Surrogate-model predictions

formula, functional, remark, result
Fm-3m Pd(111) on I-42d CuInSe2(110), ML-estimated r2SCAN+rVV10, this method failed a lab check: work of separation, work of separation per unit area 1.8 J m⁻²
tetragonal tribarium silicate (110) grown on rhombohedral indium fluoride (01-12), ML-estimated r2SCAN+rVV10, -, work of separation per unit area 2.2 J m⁻²
cubic platinum(100) grown on cubic NbRh3(111), ML-estimated r2SCAN+rVV10, -, work of separation per unit area 4.9 J m⁻²
monoclinic Co2Al9(101) grown on tetragonal tantalum borate (100), ML-estimated r2SCAN+rVV10, this method failed a lab check: work of separation, work of separation per unit area 1.7 J m⁻²
trigonal silver subfluoride (01-11) grown on cubic Mo3Ge(111), ML-estimated r2SCAN+rVV10, -, work of separation per unit area 2.8 J m⁻²
P63/mmc Ta3AlC2(0001) on C2/m BaBiO3(001), ML-estimated r2SCAN+rVV10, this method failed a lab check: work of separation, work of separation per unit area 2.4 J m⁻²
cubic hafnium carbide (100) grown on orthorhombic Sr3SiO(010), ML-estimated r2SCAN+rVV10, this method failed a lab check: work of separation, work of separation per unit area 1.2 J m⁻²
cubic actinium dihydride (110) grown on cubic TmMg(100), ML-estimated r2SCAN+rVV10, -, work of separation per unit area 1.6 J m⁻²
B-terminated magnesium diboride (0001) (aluminium diboride type) with a bismuth(0001) overlayer, ML-estimated r2SCAN+rVV10, "this method has passed no lab check, and failed one on pairs that react", interface separation energy 1.4 J m⁻²
cubic ZrRh3(110) grown on orthorhombic Sr3Sn2O7(100), ML-estimated r2SCAN+rVV10, this method failed a lab check: work of separation, work of separation per unit area 1.2 J m⁻²
hexagonal molybdenum ditelluride (0001) grown on rhombohedral KPrS2(10-14), ML-estimated r2SCAN+rVV10, -, work of separation per unit area 0.3 J m⁻²
P-3m1 SiTe2(0001) on Fm-3m Rh(100), ML-estimated r2SCAN+rVV10, -, work of separation per unit area 2.7 J m⁻²